Surrogate-model predictions

TiH2 (112)/CaF2 (111) interface / ML-predicted r²SCAN+rVV10 (remark: this method failed a lab check: work of separation) / work of interfacial separation: 0.68 J m-2
Ga (010) on a TiSi2 (010) (C54 type) substrate / ML-predicted r²SCAN+rVV10 (remark: this method has passed no lab check, and failed one on pairs that react) / work of separation (WoS): 2.14 J m-2